Machine-learning estimates, not calculations

Q: What does estimated HSE06 give for a nearest-neighbor pair of a B vacancy and substitutional Cl on the As sublattice in c-BAs (remark: shallow levels aren't counted)?
A: The 0/-1 thermodynamic level (from VBM) is 0.78 eV.